Formula	Symmetry	Method	Effective mass of electrons [m_e]
MgNbBr4	P21/c	ML-r²SCAN+rVV10	5